ML-DFT (r2SCAN) gives Hf<sub>2</sub>FeCo<sub>9</sub> (space group P-3m1, trigonal) a formation enthalpy of -0.1 eV/atom.
ML-r2SCAN and r2SCAN+rVV10 predicts that Al<sub>9</sub>In<sub>4</sub>Ga<sub>3</sub>S<sub>16</sub> (space group P1, triclinic) has a static relative permittivity of 12.
ML-r2SCAN+rVV10 gives a RuAl(110) coating on Al<sub>2</sub>O<sub>3</sub>(01−12) (corundum structure) (remark: this method failed a lab check) an interface separation energy of 1.5 J m⁻².
ML-DFT (r2SCAN) gives MgZnAs2 (space group Cmcm) a bulk elastic modulus of 62 GPa.
an ML model of a dielectric-dependent hybrid + SOC predicts that the Y<sub>0.5</sub>Bi<sub>0.5</sub>Al<sub>0.5</sub>Lu<sub>0.5</sub>O<sub>3</sub>/KTaO<sub>3</sub> interface, (001) orientation, at the in-plane lattice constant of AgNbO<sub>3</sub> (remark: this method failed a lab check) has a valence-band edge of Y<sub>0.5</sub>Bi<sub>0.5</sub>Al<sub>0.5</sub>Lu<sub>0.5</sub>O<sub>3</sub> above that of KTaO<sub>3</sub> of 1.2 eV.
ML-hybrid DFT (HSE06) gives Na<sub>8</sub>Lu<sub>2</sub>Al<sub>2</sub>O<sub>11</sub> (space group Cm, monoclinic) an estimated E<sub>gap</sub> of 4.1 eV.
ML-hybrid DFT (HSE06) predicts that SrMgO<sub>2</sub> (space group Pna2<sub>1</sub>, orthorhombic) has a clamped-ion dielectric permittivity ε(∞) of 2.9.
ML-r2SCAN+rVV10 with HSE06 band edges predicts that a Ni(001) coating on La<sub>2</sub>O<sub>3</sub>(0001) (A-type sesquioxide type) has a Schottky barrier to the conduction band of 1.9 eV.
ML-DFT (r2SCAN) gives K<sub>2</sub>RuNb<sub>3</sub>O<sub>11</sub> (space group P1, triclinic) a clamped-ion dielectric permittivity ε(∞) of 6.3.
ML-r2SCAN+U gives Cu3AgF8 (space group P-1) a formation enthalpy of -1.7 eV/atom.
ML-hybrid DFT (HSE06) gives Sr<sub>2</sub>Al<sub>2</sub>O<sub>5</sub> (space group P4/mmm, tetragonal) a clamped-ion dielectric permittivity ε(∞) of 3.3.
ML-r2SCAN+U+rVV10 predicts that the (20-1) surface of CrMoO<sub>4</sub> (space group C2/m, monoclinic) has a VBM depth below vacuum of 6.0 eV.
ML-r2SCAN with HSE06's shift gives amorphous Nb82Cr18 oxide (remark: a learned potential made the glass; this method failed a lab check) an estimated Tauc gap energy E<sub>T</sub> of 4.0 eV.
ML-r2SCAN with HSE06 band edges gives an aluminum monovacancy in Al<sub>5</sub>As<sub>3</sub>Se<sub>3</sub> (space group Pmm2, orthorhombic) (defect formation energy minimized over growth conditions) (remark: further charges may be stable) a ΔH<sub>f</sub> (E<sub>F</sub> = E<sub>VBM</sub> + E<sub>g</sub>/2) of 2.4 eV.
ML-DFT (r2SCAN) gives Y6MgIn (space group P4/mmm) a formation enthalpy of -0.2 eV/atom.
ML-RPBE gives the (041) surface of CrIrTe (space group Cmcm) a ΔE_O (RPBE) of 0.4 eV.
ML-DFT (r2SCAN) predicts that a-(Zr<sub>0.4</sub>Te<sub>0.38</sub>Hf<sub>0.22</sub>)O<sub>2</sub> (remark: a learned potential made the glass) has a static k value of 19.
an ML model of a learned potential predicts that a-Te-S-Ge (24 at.% S and 16 at.% Ge, balance Te) has a ρ<sub>mass</sub> of 4.7 g/cm³.
ML-r2SCAN+rVV10 gives InGa<sub>3</sub>S<sub>5</sub> (space group P2<sub>1</sub>, monoclinic) a G-modulus of 19 GPa.
ML-r2SCAN+rVV10 gives a-Si-Se-As (33 at.% Se and 32 at.% As, balance Si) (remark: a learned potential made the glass) a mass density ρ<sub>m</sub> of 3.6 g/cm³.
ML-r2SCAN+rVV10 gives the rhombohedral Ba<sub>2</sub>PCl(10-14)/trigonal SrMg<sub>2</sub>As<sub>2</sub>(0001) interface (remark: this method failed a lab check) a work of separation per unit area of 0.8 J m⁻².
ML-DFT (r2SCAN) predicts that the (010) surface of NaCuW2O8 (space group P-1) (from the bulk band edges) has a VBM depth below vacuum of 6.9 eV.
ML-DFT (r2SCAN) gives LaMgIn<sub>10</sub>Cu<sub>4</sub>Ru (space group Pmmn, orthorhombic) a formation enthalpy of -0.2 eV/atom.
an ML model of a learned potential predicts that amorphous Al64As19Y17 oxide has a ρ<sub>mass</sub> of 3.6 g/cm³.